## Cu9B11Mo6Ir3W2 (C2/m), (001) surface plane
ML-RPBE results
adsorption energy of atomic nitrogen at the GGA-RPBE level: 0.3 eV

## VSe2/ML SnSe2 junction
ML-r2SCAN+rVV10 results
unrelaxed work of adhesion: 0.3 J m-2

## 4H-SiC with an YO0.6N0.6 overlayer
ML-r2SCAN with hybrid band edges results
remark: a learned potential made the glass; this method failed a lab check
conduction band offset (Y1O0.6N0.6 minus 4H-SiC): -0.7 eV

## PtS (R-3m), (12-32) surface
ML-BEEF-vdW, on RPBE's structures results
OOH adsorption energy (BEEF-vdW): 3.8 eV

## monoclinic Ta2Se3(10-1)/tetragonal HfO2(101) stack
ML-r2SCAN+rVV10 with HSE06 band edges results
remark: this method failed a lab check
electron barrier height: 2.5 eV

## Sr0.5Pb0.5ZrO3/La0.5Bi0.5LuO3 on LaYO3(001)
an ML model of a dielectric-dependent hybrid + spin-orbit coupling results
remark: this method failed a lab check
barrier height for electrons going from Sr0.5Pb0.5ZrO3 to La0.5Bi0.5LuO3: -0.4 eV

## β-In0.25Ga1.75O3/β-Al1.25Ga0.75O3 on β-Ga2O3(001)
an ML model of a dielectric-dependent hybrid + spin-orbit coupling results
remark: this method failed a lab check
barrier height for holes going from β-In0.25Ga1.75O3 to β-Al1.25Ga0.75O3: 0.2 eV

## La0.35Si0.35Ta0.3OxNy glass (N/(N+O) = 0.3)
ML-DFT (r2SCAN) results
remark: a learned potential made the glass
estimated bandgap with tail states: 2.9 eV

## Ba2SiO4 (Fddd), (011) surface plane
ML-DFT (r2SCAN) results
surface energy σ: 0.6 J m-2

## Mg2NbMo2 (R-3m)
ML-DFT (r2SCAN) results
E_f: 0.1 eV/atom

## Ba2Cd2Sn3O10 (P21/c)
ML-DFT (r2SCAN) results
remark: without LO-TO splitting
highest phonon wavenumber at q = 0 (without LO–TO splitting): 695 cm⁻¹

## LaAl3N4 (Cm), Al on N's site
ML-DD-RSH-CAM results
remark: further charges may be stable
(-/0) acceptor level above the valence band: 2.5 eV

## N (Fd-3m), Sc_N defect, defect formation energy minimized over growth conditions
ML-r2SCAN with HSE06 band edges results
remark: further charges may be stable
ΔHf (EF = E_VBM + Eg/2): 5.8 eV

## V6AgAl (I4/mmm)
ML-DFT (r2SCAN) results
Drude plasma frequency: 2.5 eV

## cubic Nb3Ge(111)/hexagonal MoP(10-11) junction
ML-r2SCAN+rVV10 results
remark: this method failed a lab check
W_sep: 4.3 J m-2

## K3NaFeWO8 (P3m1)
ML-r2SCAN+U results
remark: without LO-TO splitting
highest phonon wavenumber at q = 0 (without LO–TO splitting): 939 cm⁻¹

## LaB3O6 (P21/c)
ML-DD-RSH-CAM with spin-orbit coupling results
estimated VBM–CBM gap: 9.2 eV

## ErSb/BP(110) Schottky contact
ML-DFT (r2SCAN) results
areal energy density of the interface: 1.5 J m-2

## CuMg2ScW4O16 (C2), (100) surface plane
an ML model of the study of adsorption in HSE06+D4 (starting from r2SCAN's structures) results
HSE06-D4 adsorption energy of CO: -1.1 eV

## K2NiO3 (Cmcm)
ML-r2SCAN+U results
estimated VBM–CBM gap: 0.6 eV

## Sr4MgSiTe2Se (P63/mmc)
ML-GW (G0W0@r2SCAN) results
estimated VBM–CBM gap: 1.5 eV

## As14S4Te82 glass
ML-r2SCAN+rVV10 results
remark: a learned potential made the glass
E-modulus: 19 GPa

## AlSb/In0.4375Al0.5625As0.5625Sb0.4375, pseudomorphic on InP(001)
ML-HSE06 + spin-orbit coupling results
remark: this method failed a lab check
barrier height for holes going from AlSb to In0.4375Al0.5625As0.5625Sb0.4375: 0.2 eV

## CuPd(110) on MgGa2O4(001) (spinel structure)
ML-r2SCAN+rVV10 results
remark: this method failed a lab check
W_sep: 1.1 J m-2